formula; symmetry; functional; cohesive energy of the solid [eV per atom]
Sc4RhPt3; No. 47; ML-r²SCAN; 6.09
La2TaPt9; No. 123; ML-r²SCAN; 6.46